ML-r²SCAN+rVV10 gives Ca₄PAs₂ (space group I-42d) an interconnect figure of merit ρλ of 32.5 ×10⁻¹⁶ Ω m².

ML-r²SCAN with HSE06 band edges predicts that PdCu3 on ZnTe(110) (remark: this method failed a lab check) has a ΦBp of 0.84 eV.

ML-DFT (r2SCAN) predicts that ScCo₂Te₃ (space group Cmcm) has a net magnetic moment μ of 0.000 Bohr magnetons per atom.

ML-r²SCAN+rVV10 predicts that AuAlS2 (space group P42/m) has a vibrational Helmholtz energy A_vib at 200 K of 18.2 meV per atom.